Rough figures, taken from calculations and perturbed at random

Within approximate DFT-HSE06, a defect pair of a substitutional Ge impurity at the Ga site and a substitutional Hf impurity at the Ga site in β-Ga2O3 (space group C2/m) is found to have an association energy for neutral defects (positive if bound) of -0.62 eV.
Within approximate DFT-HSE06, a defect pair of a substitutional Mg impurity at the Hf site and a substitutional Ta impurity at the Hf site in o-HfO2 (space group Pca21) (remark: some electrons of Mg_Hf–Ta_Hf(-7) may be the host's own; Mg_Hf–Ta_Hf(-7) may not be converged; some electrons of Ta_Hf(-5) may be the host's own; Ta_Hf(-5) may not be converged) is found to have an association energy for (Mg(Hf)–Ta(Hf))^-7 from Mg(Hf)^-2 + Ta(Hf)^-5 (positive if bound) of -1.28 eV.